Sr2CoGe2O7 (space group P-421m) by ML-HSE => estimated minimum vertical gap between the valence and conduction bands 3.62 eV
Rb3AsO4 (space group No. 173) by ML-r²SCAN => estimated minimum vertical gap between the valence and conduction bands 4.00 eV
YBiGeO5 (space group No. 61) by ML-r²SCAN => estimated minimum vertical gap between the valence and conduction bands 4.01 eV
Ca6Sb2PCl3 (space group No. 73) by ML-r²SCAN+rVV10 => estimated minimum vertical gap between the valence and conduction bands 1.39 eV
HfVS3 (space group No. 63) by ML-r²SCAN+U => estimated minimum vertical gap between the valence and conduction bands 0.79 eV
LiNpClF4 (space group C2/m) by ML-HSE => estimated minimum vertical gap between the valence and conduction bands 3.55 eV
CaSn4O10 (space group No. 126) by ML-HSE => estimated minimum vertical gap between the valence and conduction bands 2.48 eV
Ba3Ti2Si2Te2O17 (space group No. 26) by ML-r²SCAN+rVV10 => estimated minimum vertical gap between the valence and conduction bands 3.21 eV
LiY(NH2)4 (space group No. 9) by ML-r²SCAN => estimated minimum vertical gap between the valence and conduction bands 3.66 eV
Sr2La2Co4O11 (space group No. 2) by ML-HSE => estimated minimum vertical gap between the valence and conduction bands 1.78 eV
KAg3TiSe4 (space group No. 215) by ML-HSE => estimated minimum vertical gap between the valence and conduction bands 2.58 eV
RbNa3MoO5 (space group No. 12) by ML-HSE => estimated minimum vertical gap between the valence and conduction bands 4.65 eV
C12H14CdF4N2 (space group No. 14) by ML-HSE => estimated minimum vertical gap between the valence and conduction bands 5.08 eV
Si2As2S7 (space group No. 2) by ML-HSE => estimated minimum vertical gap between the valence and conduction bands 3.33 eV
RbTlHgBr6 (space group No. 149) by ML-r²SCAN+rVV10 => estimated minimum vertical gap between the valence and conduction bands 1.89 eV
MnCoSnGeF8 (space group P4/nmm) by ML-r²SCAN+rVV10 => estimated minimum vertical gap between the valence and conduction bands 2.44 eV
BaCa(TeO3)Cl2 (space group No. 62) by ML-HSE => estimated minimum vertical gap between the valence and conduction bands 5.55 eV
Na3Ba3SiAs2 (space group No. 189) by ML-HSE => estimated minimum vertical gap between the valence and conduction bands 0.71 eV
ZnAl2SiN4 (space group No. 121) by ML-HSE => estimated minimum vertical gap between the valence and conduction bands 4.78 eV
Ca2FeAlO5 (space group Pnma) by ML-HSE => estimated minimum vertical gap between the valence and conduction bands 3.54 eV
AgHfO(AsO4) (space group No. 15) by ML-r²SCAN => estimated minimum vertical gap between the valence and conduction bands 2.53 eV
Rb4PbP2S8 (space group No. 72) by ML-HSE => estimated minimum vertical gap between the valence and conduction bands 3.43 eV
LuHfMoO5 (space group No. 4) by ML-r²SCAN => estimated minimum vertical gap between the valence and conduction bands 2.18 eV
Cs4Mg3ZnH12 (space group No. 2) by ML-HSE => estimated minimum vertical gap between the valence and conduction bands 4.35 eV